Estimates for ideal, clean interfaces

## GdNbO4(010) deposited on InSbS3(001)
ML-predicted r²SCAN+rVV10 results
work of separation per unit area: 0.3 J m⁻²